Surrogate-model predictions

ML-predicted r2SCAN+rVV10 gives tetragonal Zr5Te4(110) on a FeB-type titanium monoboride (101) substrate a work of separation of 2.06 J/m².
ML-predicted r2SCAN+rVV10 predicts that B2 NdHg(110) on a H-phase Ti2AlN(0001) substrate has a work of separation of 2.9 J/m².